Zn5Si in C2/m, monoclinic by ML-r²SCAN => estimated bandgap 0.0 eV